RbNa3(NO3)4 (R32) was studied in ML-HSE06, where its ε(0) equals 4.95.
Al8SiB4O20 (C2/m) was studied in ML-r²SCANh, where its ε(0) equals 7.0.
Within ML-r²SCAN, Zn2Ge4Se5O5 (No. 8) is found to have an ε(0) of 8.5.
manganocolumbite (manganese niobate) was studied in ML-r²SCAN+U and HSE06, where its ε(0) equals 21.5.
Within ML-r²SCAN, RbTlInPPbO7 (No. 9) is found to have an ε(0) of 17.8.
Cs2PbTe2 (No. 2) was studied in ML-r²SCAN, where its ε(0) equals 10.1.
MgBe2SeS2 (No. 115) was studied in ML-r²SCAN, where its ε(0) equals 7.1.
Within ML-r²SCAN, Gd4LuScIn2O12 (P-1) is found to have an ε(0) of 22.5.
Sr2OSe (No. 129) was studied in ML-r²SCAN and r²SCAN+rVV10, where its ε(0) equals 12.6.
Ag2SiS2Se (No. 36) was studied in ML-HSEsol, where its ε(0) equals 8.8.
Na2Ca3Hg2AsP4 (No. 5) was studied in ML-r²SCAN, where its ε(0) equals 18.0.
MgCoF6 (P-31c) was studied in ML-r²SCAN+U, where its ε(0) equals 5.61.
magnesium germanium nitride (No. 122) was studied in ML-r²SCAN, where its ε(0) equals 8.7.
Within ML-r²SCAN and r²SCAN+rVV10, Mg3In2Se6 (No. 146) is found to have an ε(0) of 8.3.
BaMg2AlBN4 (No. 4) was studied in ML-r²SCAN, where its ε(0) equals 12.9.
Within ML-r²SCAN and HSE06, TiSnO4 (No. 6) is found to have an ε(0) of 33.5.